Neural-network predictions for known or invented materials

Q: What does ML-r²SCAN+rVV10 give for amorphous Ni32Se32Zn21Al15 oxide (remark: a learned potential made the glass)?
A: The Young's modulus is 71 GPa.

Q: What does ML-r²SCAN+rVV10 give for amorphous Si30In8Te42Se20 (remark: a learned potential made the glass)?
A: The Young's modulus is 18.5 GPa.